Machine-learning estimates, not calculations

According to ML-predicted HSE06, interstitial Lu (Lu(i)) diffusion in AlAs (aluminium arsenide) [F-43m] (zinc-blende, q = +1) has a migration barrier of 1.66 eV.